Estimated by a model fitted to DFT

corundum (Al2O3), S at a site normally held by O and interstitial H side by side; ML-estimated HSE06; neutral complex dissociation energy 0.07 eV